MgHfWO6 (space group P42nm)
functional: ML-r2SCAN
E_bind of the hole polaron: 295 meV